# Neural-network predictions for materials that may not exist (not first-principles results)

melt-quenched amorphous Ge–Sb–Se (15 at.% Ge, 47 at.% Sb and 38 at.% Se) by ML-r2SCAN with HSE06's shift (remark: a learned potential made the glass; this method failed a lab check) → estimated Tauc gap 0.51 eV